Surrogate-model predictions

rutile SnO2 (space group P42/mnm), 1NN complex of the Ti_Sn substitutional defect with an extra Be atom between lattice sites | ML-estimated HSE06 | binding energy with pair and constituents neutral: 0.36 eV
orthorhombic Si2N2O, Se on N moving with a neighbouring V_N, q = 0 | surrogate r2SCAN | migration barrier: 4.59 eV